Compound, Space group, Method, Maximum g33 over all directions [mV m/N]
Bi2NiPdO6, R3, ML-r²SCAN, 81
LaYO3, R3c, ML-r²SCAN, 56
germanium carbide, P3m1, ML-r²SCAN, 5
Mn₃HfO₈, P6₃mc, ML-r²SCAN+U and HSE06, 18
BaAcGdSe₄, I4̄2d, ML-r²SCAN+rVV10 and r²SCAN, 40
SnGa₂Se₄, I4̄, ML-r²SCAN+rVV10 and r²SCAN, 103
MgIn₅BiTe₆Se₄, I4̄, ML-r²SCAN+rVV10 and r²SCAN, 78
Cu3PSSe3, Cm, ML-r²SCAN, 12
BaLaAl₃O₇, P2₁, ML-r²SCAN, 63
BeSnSb₂, I4̄2d, ML-r²SCAN, 7
Y₄B₄O₁₁, Pm, ML-r²SCAN, 27
PtSi₃As₂, P1, ML-r²SCAN, 11
ThPtSi, F4̄3m, ML-r²SCAN, 53
MnGaAsS, R3m, ML-r²SCAN, 20
ordered CaZr₀.₇₅Ti₀.₂₅O₃, Cm, ML-r²SCAN, 36
Zn₂SiS₄, I4̄2m, ML-r²SCAN, 28
SrAgAs, P6̄m2, ML-r²SCAN+rVV10 and r²SCAN, 5
KLaSnSe₄, P2₁, ML-r²SCAN+rVV10 and r²SCAN, 101
Zn₂NbO₃(PO₄), Cm, ML-r²SCAN, 151
ZnTe₃, P4̄2₁m, ML-r²SCAN+rVV10 and r²SCAN, 19
Ag2ZnSiS4, I-42m, ML-r²SCAN, 61
TaCu₅Te₂S₄, F4̄3m, ML-r²SCAN+rVV10 and r²SCAN, 38
Ca₄Al₃CrSiPbO₁₄, P1, ML-r²SCAN+U and HSE06, 30
BaSiB₂Se₆, P1, ML-r²SCAN, 116
Gd(HCO2)3, R3m, ML-r²SCAN, 91
Ca₄Al₃CrSiBO₁₄, P1, ML-r²SCAN+U and HSE06, 77
ordered MgSe₀.₂S₀.₈, I4̄m2, ML-r²SCAN, 93
ordered Hf₀.₅Zr₀.₅S₃, Pm, ML-r²SCAN+rVV10 and r²SCAN, 12
SrAl₁₂H₁₂, P31c, ML-r²SCAN, 68
Bi₂ZnPtO₆, R3, ML-r²SCAN, 120
Zn(OH)2·H2O, R3, ML-r²SCAN, 207
Be2Sn2As3N, C2, ML-r²SCAN, 15